Predictions of a model fitted to DFT for materials that may not exist:

CuAu(101) on ZnWO4(010) (wolframite structure) by ML-r²SCAN+rVV10 with HSE06 band edges -> Φ_Bn 0.89 eV
hexagonal InNbS2 in P63/mmc, migration of the S vacancy, path: the easiest by ML-r²SCAN+rVV10 on a learned potential's paths -> activation energy for migration 1.64 eV
hexagonal SrGa3Al2 in P6/mmm, (10-10) surface by ML-r2SCAN meta-GGA -> work function φ 3.08 eV
triclinic KTlTc2O8 in P-1, (1-10) surface by ML-r2SCAN meta-GGA -> E_surf 0.15 J m⁻²
ZrBr in bilayer form by ML-r²SCAN+rVV10 (remark: this method failed a lab check) -> work of separation 0.277 J m⁻²
monoclinic Ac2Ge2O7 in P21/c by ML-HSE06 hybrid DFT -> predicted band-gap energy 5.37 eV
Ba5SnTe6 in C2/m, Mn on Sn's site by ML-r²SCAN+rVV10 with HSE06 band edges (remark: further charges may be stable) -> charge-state transition level (+1/0) referenced to the VBM 0.46 eV
orthorhombic LiIn6TeAs3S4 in Imm2, temperature: 300 by ML-r²SCAN+rVV10 -> average lattice thermal conductivity κ_L at 300 K without isotope scattering (Boltzmann transport equation, r2SCAN) 5.5 W m-1 K-1
CaZn3O4 in Pmn21 by ML-r2SCAN meta-GGA -> mean linear CTE at 300 K 4.7 ppm/K
CrO2Br2 in bilayer form by ML-r²SCAN+rVV10 (remark: this method failed a lab check) -> work of separation 0.210 J m⁻²
trigonal Mn2In3Al in P-3m1 by ML-r2SCAN meta-GGA -> rigidity modulus 30.7 GPa
monoclinic AgCuCdSnS4 in Pc by an ML model of an optimally tuned hybrid with spin-orbit coupling -> predicted band-gap energy 1.37 eV
Fe(110) contact to ML PdS2 by ML-r²SCAN+rVV10 -> rigid work of separation 3.27 J m⁻²
interface of Al0.6875Ga0.3125As with Al0.1875Ga0.8125As, coherently strained to (001)-oriented In0.41Al0.59As by ML-HSE06 + SOC (remark: this method failed a lab check) -> band offset CBM(second layer) − CBM(first layer) -0.30 eV
CuAu(101) on BaO(110) (rock salt structure) by ML-r²SCAN+rVV10 with HSE06 band edges -> Φ_Bn 1.22 eV
NaAgS in I4/mmm by ML-r²SCAN+rVV10 -> incompressibility 33.2 GPa
a-La0.79Zr0.21O1.605 by ML-r²SCAN+rVV10 (remark: a learned potential made the glass) -> Young's modulus of elasticity 87 GPa
trigonal MnCr2TaTe6 in P-31m, (0001) surface by ML-r2SCAN meta-GGA -> work function φ 4.22 eV
monoclinic BaCr2SnS5 in C2/m by ML-r²SCAN and r²SCAN+rVV10 -> high-frequency relative permittivity 8.5
cubic In4SiSe4 in Pa-3 by ML-r2SCAN meta-GGA -> rigidity modulus 18.0 GPa
monoclinic BeMg2Si3As6 in C2, (001) surface by ML-r2SCAN meta-GGA -> E_surf 0.81 J m⁻²
ScCoGa2 in P4/nmm by ML-r2SCAN meta-GGA -> E_f -0.46 eV/atom
tetragonal Cs2CoF5 in P-4 by ML-r²SCAN+U -> hole effective mass 31.7 m_e
rhombohedral Na3BiS3 in R3m, missing S atom by ML-HSE06 hybrid DFT (remark: further charges may be stable) -> charge-state transition level (+1/0) referenced to the VBM 1.48 eV